Surrogate-model predictions

Diffusion of interstitial vanadium in monoclinic HfO2 (doubly positive) was studied in estimated DFT-r2SCAN, where its migration barrier equals 2.87 eV.

Interstitial vanadium diffusion in anatase TiO2 in I41/amd (q=+2) was studied in ML-predicted HSE06 hybrid DFT, where its migration barrier equals 1.31 eV.

Within estimated r2SCAN, the S_Se–V_Se complex in the +2 charge state in ZnSe in F-43m (zinc-blende) is found to have a migration enthalpy of 1.57 eV.

The N interstitial in charge state +1 in GaP in F-43m (zinc-blende) was studied in surrogate r2SCAN, where its hopping barrier for long-range diffusion equals 1.43 eV.

Within estimated HSE06, interstitially diffusing He [+2] in InP in F-43m (zinc-blende) is found to have a migration energy of 1.07 eV.

Within estimated HSE06, Ru_int in the +1 charge state in ZnTe in F-43m (zinc-blende) is found to have an activation energy for migration of 0.87 eV.

Within estimated HSE06, Ge migration by the interstitial mechanism in SrTiO3 in I4/mcm (tetragonal, charge +2) is found to have a migration energy of 1.06 eV.

Within estimated HSE06, Ni atom at an interstitial site in charge state +2 in Ge (diamond-cubic) is found to have a hopping barrier for long-range diffusion of 0.52 eV.